{"formula": "Pmna PdP2O6(210) on Ia-3 Sc2O3(110)", "xc": "ML-r²SCAN+rVV10 with HSE06 band edges", "valence offset (film less substrate) [eV]": -0.12}
{"formula": "Sc4Cr5MoO24", "sg": "P1, triclinic", "xc": "ML-r²SCAN+rVV10", "bulk modulus [GPa]": 34.8}
{"formula": "LaYTaMnN5", "sg": "C2/m, monoclinic", "xc": "ML-DFT (r2SCAN)", "remark": "without LO-TO splitting", "top optical phonon [cm⁻¹]": 785}
{"formula": "melt-quenched amorphous Si0.05Sb0.17Se0.22S0.56", "xc": "ML-r²SCAN+D3", "remark": "a learned potential made the glass", "estimated gap without tail states [eV]": 1.49}